Neither calculated nor measured, every value below is a machine-learned model's estimate of what the named method would find. Some random noise has been added.

The binding energy (positive if they attract) (between neutral defects) obtained with surrogate HSE06 for the B$_{i}$–V$_{P}$ complex in zinc-blende InP (F$\bar{4}$3m) is 3.2 eV.
The surrogate r2SCAN+rVV10 separation energy per unit area (after relaxation, impurity kept on the side that minimizes the energy) for the TiAl (101)/Ti-ended Ti2SnC (0001) (211 MAX structure) stack with oxygen impurities at 5.8e14 cm⁻² between the layers (remark: this method has passed no lab check, and failed one on pairs that react) is 2.9 J m-2.
Entry for palladium at an interstitial site at the interface that Si (110) forms with Sc3RuC4 (remark: an idealized interface): surrogate r2SCAN energy of segregation (dopant at the optimal interface site minus dopant in the semiconductor) = -2.3 eV.
Property: binding energy (neutral pair from neutral constituents, positive = bound); system: the (P_Si–Ta_i) defect complex in zinc-blende silicon carbide; surrogate HSE06 value: about 1.3 eV.
Surrogate HSE06 predicts the binding energy (positive if they attract) (between neutral defects) for a Br–S defect pair (Br_O–S_i) in α-quartz germanium oxide (P3121) to be 2.87 eV.
